Machine-learning estimates, not calculations

{"formula": "cubic ZnS", "case": "Ag_Zn-La_Zn complex", "xc": "estimated HSE06", "fixed-charge binding energy for Ag_Zn(-1) + La_Zn(+1) → Ag_Zn–La_Zn(0) [eV]": 0.44}
{"formula": "4H-SiC", "case": "Ga_C-P_Si pair", "xc": "ML-predicted HSE06", "binding energy (positive if they attract) (Ga_C(0) + P_Si(+1) → Ga_C–P_Si(+1)) [eV]": 0.83}
{"formula": "bixbyite In2O3", "case": "Zn_In substitutional defect next to the Na interstitial", "xc": "ML-estimated HSE06", "binding energy of the pair in charge state 0 [eV]": 0.77}
{"formula": "zinc-blende CdTe", "sg": "F-43m", "case": "single O interstitial immediately neighbouring W at a site normally held by Cd", "xc": "estimated HSE06", "reaction energy gain for W_Cd(+1) + O_i(0) → W_Cd–O_i(+1) [eV]": 0.26}
{"formula": "BN", "sg": "F-43m", "case": "Cl_i defect and the Ta_B substitutional defect side by side", "xc": "ML-predicted HSE06", "binding energy (positive if they attract) (Ta_B(0) + Cl_i(-1) → Ta_B–Cl_i(-1)) [eV]": 1.93}
{"formula": "baddeleyite (ZrO2)", "case": "In at a site normally held by Zr adjacent to Y on the Zr sublattice", "xc": "ML-predicted HSE06", "equilibrium binding energy at the conduction band's bottom [eV]": -0.12}
{"formula": "monoclinic HfO2", "case": "complex of a hafnium atom at an interstitial site and an extra, interstitial nitrogen atom", "xc": "estimated HSE06", "charge-conserving binding energy for Hf_i(+2) + N_i(-1) → Hf_i–N_i(+1) [eV]": 3.43}
{"formula": "zinc-blende GaP", "case": "nearest-neighbor pair of Zn in place of one Ga atom and Se substituting for P", "xc": "surrogate HSE06", "binding energy (positive if they attract) (between neutral defects) [eV]": 2.82}